# ML estimates for possibly hypothetical materials

[ML-r²SCAN] GaW/ZrO₂ gate stack, with 2 interfacial O atoms per nm² (remark: a learned potential made the glass; this method failed a lab check): effective gate work function φm,eff = 4.21 eV
[ML-r²SCAN] Sn₃Cu/Al₂O₃ gate stack (remark: a learned potential made the glass; this method failed a lab check): effective gate work function φm,eff = 4.30 eV
[ML-r²SCAN] In3Ru on amorphous HfO2 (remark: a learned potential made the glass; this method failed a lab check): effective gate work function φm,eff = 3.92 eV
[ML-r²SCAN] CaSi on amorphous HfO2 (remark: a learned potential made the glass; this method failed a lab check): effective gate work function φm,eff = 3.27 eV
[ML-r²SCAN] Pb3Os on amorphous HfO2 (remark: a learned potential made the glass; this method failed a lab check): effective gate work function φm,eff = 4.14 eV
[ML-r²SCAN] largely disordered Al₃Ru/HfSiO₄ gate stack (remark: a learned potential made the glass; this method failed a lab check): effective gate work function φm,eff = 3.95 eV
[ML-r²SCAN] crystalline CaMo/ZrO₂ gate stack (remark: a learned potential made the glass; this method failed a lab check): effective gate work function φm,eff = 3.53 eV
[ML-r²SCAN] largely disordered La/Al₂O₃ gate stack (remark: a learned potential made the glass; this method failed a lab check): effective gate work function φm,eff = 3.36 eV
[ML-r²SCAN] Cr₃Ru/ZrO₂ gate stack (remark: a learned potential made the glass; this method failed a lab check): effective gate work function φm,eff = 4.17 eV
[ML-r²SCAN] crystalline Hf3PbN4 on amorphous Al2O3 (remark: a learned potential made the glass; this method failed a lab check): effective gate work function φm,eff = 4.60 eV
[ML-r²SCAN] crystalline MoAlC₂/HfO₂ gate stack (remark: a learned potential made the glass; this method failed a lab check): effective gate work function φm,eff = 3.87 eV
[ML-r²SCAN] ZrSi₃/HfO₂ gate stack (remark: a learned potential made the glass; this method failed a lab check): effective gate work function φm,eff = 3.79 eV
[ML-r²SCAN] Pt₃Ru/HfO₂ gate stack (remark: a learned potential made the glass; this method failed a lab check): effective gate work function φm,eff = 4.97 eV
[ML-r²SCAN] crystalline Si₃AlN₄/SiO₂ gate stack (remark: a learned potential made the glass; this method failed a lab check): effective gate work function φm,eff = 3.84 eV
[ML-r²SCAN] TaSi3 on amorphous HfO2 (remark: a learned potential made the glass; this method failed a lab check): effective gate work function φm,eff = 3.88 eV
[ML-r²SCAN] Cd₃Pb/HfO₂ gate stack, with 2 interfacial O atoms per nm² (remark: a learned potential made the glass; this method failed a lab check): effective gate work function φm,eff = 4.54 eV
[ML-r²SCAN] crystalline W₃VC₄/ZrO₂ gate stack (remark: a learned potential made the glass; this method failed a lab check): effective gate work function φm,eff = 4.20 eV
[ML-r²SCAN] Be₃W/ZrO₂ gate stack (remark: a learned potential made the glass; this method failed a lab check): effective gate work function φm,eff = 3.82 eV
[ML-r²SCAN] Ba₃Ir/ZrO₂ gate stack (remark: a learned potential made the glass; this method failed a lab check): effective gate work function φm,eff = 3.53 eV
[ML-r²SCAN] crystalline RuTi/ZrO₂ gate stack (remark: a learned potential made the glass; this method failed a lab check): effective gate work function φm,eff = 3.83 eV
[ML-r²SCAN] largely disordered AlHf/HfO₂ gate stack (remark: a learned potential made the glass; this method failed a lab check): effective gate work function φm,eff = 3.60 eV
[ML-r²SCAN] Ba₃Rh/ZrO₂ gate stack (remark: a learned potential made the glass; this method failed a lab check): effective gate work function φm,eff = 3.53 eV
[ML-r²SCAN] Zr₃Ag/HfSiO₄ gate stack (remark: a learned potential made the glass; this method failed a lab check): effective gate work function φm,eff = 3.92 eV
[ML-r²SCAN] TcTi/ZrO₂ gate stack, with 4.5 interfacial O atoms per nm² (remark: a learned potential made the glass; this method failed a lab check): effective gate work function φm,eff = 3.95 eV